Machine-learning estimates, not calculations

[ML-estimated r²SCAN+rVV10] trigonal MgBr2(0001) on a rhombohedral RbSmSe2(10-14) substrate: ideal work of separation = 0.22 J/m^2
[ML-estimated r²SCAN+rVV10] monoclinic CoGe(001) on a hexagonal Re(10-10) substrate: ideal work of separation = 4.54 J/m^2
[ML-estimated r²SCAN+rVV10] P-6m2 MoP(10-10) on R3c BiFeO3(11-20) (remark: this method failed a lab check: work of separation): ideal work of separation = 1.47 J/m^2
[ML-estimated r²SCAN+rVV10] Re(0001) on KTaO3(110) (cubic perovskite structure) (remark: this method failed a lab check: a work of adhesion's change between two substrates): ideal work of separation = 0.93 J/m^2
[ML-estimated r²SCAN+rVV10] L10 NbIr(101) on a cubic SrPd2(111) substrate: ideal work of separation = 2.58 J/m^2
[ML-estimated r²SCAN+rVV10] CuZn(110) on Ca-ended CaSnO3(010) (orthorhombic perovskite structure) (remark: this method failed a lab check: a work of adhesion's change between two substrates): ideal work of separation = 0.96 J/m^2
[ML-estimated r²SCAN+rVV10] I4/mmm MoSi2(001) on P63/mmc SrAgP(0001) (remark: this method failed a lab check: work of separation): ideal work of separation = 1.56 J/m^2
[ML-estimated r²SCAN+rVV10] trigonal Sb2Te(0001) on a hexagonal Zr3Al3C5(0001) substrate: ideal work of separation = 1.33 J/m^2
[ML-estimated r²SCAN+rVV10] cubic HoTl(100) on a cubic KZnF3(100) substrate (remark: this method failed a lab check: work of separation): ideal work of separation = 3.11 J/m^2
[ML-estimated r²SCAN+rVV10] Im-3m V(100) on Fm-3m CdO(100) (remark: this method failed a lab check: work of separation): ideal work of separation = 2.79 J/m^2
[ML-estimated r²SCAN+rVV10] cubic TmAu(100) on a SiO2(001) [I-42d] substrate (remark: this method failed a lab check: work of separation): ideal work of separation = 3.13 J/m^2
[ML-estimated r²SCAN+rVV10] Pu2C3-type Y2C3(100) on a hexagonal YB2(11-20) substrate: ideal work of separation = 1.75 J/m^2